{"compound": "Ti12Ga3Fe5Co52", "space_group": "P63/mmc", "method": "ML-DFT (r2SCAN)", "universal elastic anisotropy index": 0.74}
{"compound": "SrSn4S5", "space_group": "Immm", "method": "ML-r2SCAN shifted to the HSE06 gap+SOC", "limiting efficiency of a 0.5-micrometre-thick solar cell based on the direct absorption spectrum [%]": 10.4}
{"compound": "ScMn9Fe3Ru2", "space_group": "Pm-3m", "method": "ML-DFT (r2SCAN)", "Im(ε) at 633 nm": 27.0}
{"compound": "TiMn2Cu", "space_group": "P4/mmm", "method": "ML-DFT (r2SCAN)", "CIE L*": 78.2}
{"compound": "MgTi2Cl10", "space_group": "C2", "method": "ML-DFT (r2SCAN)", "electron effective mass along the c axis [m_0]": 7.9}
{"compound": "Ba2ZnSi2O7", "space_group": "P-421m", "method": "ML-DFT (r2SCAN)", "universal elastic anisotropy index": 0.186}
{"compound": "scandium(III) telluride (Sc2Te3)", "space_group": "Fddd", "system": "H_i", "method": "ML-r2SCAN+rVV10, against HSE06's band edges", "min(E_T − E_V, E_C − E_T) for the deepest defect level [eV]": 0.209}
{"compound": "Fm-3m Li2O(111) on R3m InSe(0001)", "method": "ML-r2SCAN+rVV10 with HSE06 band edges", "electron barrier from the substrate into the film [eV]": 5.61}
{"compound": "Ti2Mg3Ir", "space_group": "R-3m", "method": "ML-DFT (r2SCAN)", "tensile modulus [GPa]": 131}
{"compound": "Ba2CoPd2", "space_group": "C2/m", "method": "ML-DFT (r2SCAN)", "reflectivity (633 nm) [%]": 45.8}
{"compound": "CaTiGeO5", "space_group": "C2/c", "system": "Ca on Ti's site, in the growth that favours it most", "method": "ML-r2SCAN with HSE06 band edges", "remark": "further charges may be stable", "E_form at the VBM (q = 0) [eV]": 4.69}
{"compound": "In2SiF6", "space_group": "Fmmm", "method": "ML-hybrid DFT (HSE06)", "refr. index": 1.77}